Approximate values: calculated results with some random noise added.

Entry for Ag solute in Ru at 550 K: approximate r²SCAN free energy of grain boundary segregation = about -0.75 eV.
Using approximate HSE06, we find that the highest solute-jump saddle-point energy Esp for diffusion of the Sc_{Ga}-V_{Ga} complex in β-Ga2O3 (q = -3) (remark: r2SCAN's barrier changed by -0.47 eV from the smaller supercell to the larger, so it may not be converged in the cell's size) is 2.2 eV.
Based on approximate r²SCAN, the metastable acceptor ionization energy (0/-) for a S–Mg defect pair (SC–MgC) in cubic C (No. 227) is estimated at 4.81 eV.
In the case of the interface of In0.25Ga0.75N grown on (0001) GaN, the valence band lineup (In0.25Ga0.75N measured from GaN) from approximate HSE06 is about 0.22 eV.
The predicted upper bound on the migration barrier in the (1 0 0) plane for diffusion of interstitial Ta in orthorhombic Si2N2O (q = +2, unpaired electrons: 3), using approximate r²SCAN, is about 4.00 eV.
